Approximate values: calculated results with some random noise added.

The approximate DFT-HSE06 result for the binding energy of the complex for neutral pair from neutral constituents (positive if bound) of Ga on Zn's site next to Mg on Zn's site in wurtzite ZnO (P63mc) is about 0.0 eV.
Approximate DFT-HSE06 | N-site C complexed with N-site C in 2H-AlN | binding energy of the complex for neutral pair from neutral constituents (positive if bound) | about 0.54 eV
The binding energy of the complex for neutral pair from neutral constituents (positive if bound) that approximate DFT-HSE06 assigns to O-site F complexed with Sn-site Ta in rutile SnO2 (P42/mnm) is about -0.4 eV.
The table lists the approximate DFT-HSE06 binding energy of the complex for neutral pair from neutral constituents (positive if bound) for Hf-site Zr complexed with a H interstitial defect in m-HfO2 as 0.23 eV.
This section concerns Al on Ga's site next to N on O's site in β-Ga2O3 (C2/m), whose binding energy of the complex for neutral pair from neutral constituents (positive if bound) in approximate DFT-HSE06 is 0.30 eV.
With approximate DFT-HSE06, the binding energy of the complex for neutral pair from neutral constituents (positive if bound) for Al-site Mg complexed with an Al monovacancy in w-AlN (remark: Mg_Al–v_Al can rearrange into a lower defect; v_Al can rearrange into a lower defect) is about 0.46 eV.
Approximate DFT-HSE06 puts the binding energy of the complex for neutral pair from neutral constituents (positive if bound) for In on Ge's site next to N on Ge's site in diamond-cubic Ge (Fd-3m) at 1.48 eV.
Turning to Si-site B complexed with Si on the N site in beta-Si3N4 (remark: B_Si–Si_N(0) can rearrange into a lower defect; B_Si–Si_N can rearrange into a lower defect), the approximate DFT-HSE06 binding energy of the complex for neutral pair from neutral constituents (positive if bound) amounts to 4.59 eV.
Going by approximate DFT-HSE06, the binding energy of the complex for neutral pair from neutral constituents (positive if bound) for O-site N complexed with a La monovacancy in rhombohedral perovskite AlLaO3 (remark: the host may rearrange around N_O–v_La(0)) should be about 4.1 eV.
We report the approximate DFT-HSE06 binding energy of the complex for neutral pair from neutral constituents (positive if bound) for a substitutional O dopant complexed with the C self-interstitial in diamond (C) as about 9.86 eV.
Approximate DFT-HSE06 | Ga-site Be complexed with N-site O in wurtzite GaN (P63mc) | binding energy of the complex for neutral pair from neutral constituents (positive if bound) | 3.43 eV
Within approximate DFT-HSE06, the binding energy of the complex for neutral pair from neutral constituents (positive if bound) for Al-site Hf complexed with Al-site Hf in wurtzite AlN (P63mc) comes to 1.1 eV.
If approximate DFT-HSE06 is used for As-site N complexed with an As monovacancy in zinc-blende GaAs (F-43m) (remark: N_As–v_As can rearrange into a lower defect; v_As can rearrange into a lower defect), the resulting binding energy of the complex for neutral pair from neutral constituents (positive if bound) is 0.25 eV.
What does approximate DFT-HSE06 give for the binding energy of the complex for neutral pair from neutral constituents (positive if bound) of Cd-site Na complexed with Te-site P in zinc-blende CdTe (F-43m) (remark: the host may rearrange around Na_Cd–P_Te(0); a lower state of Na_Cd–P_Te(0) may be missing)? about 0.53 eV.
